At the ML-r²SCAN+rVV10 level, HfZr₃N₂(010) (space group Amm2) shows a work function of 3.53 eV. According to ML-r²SCAN+rVV10, 1L h-BN/Ca₂N has a unrelaxed work of separation of 0.42 J/m².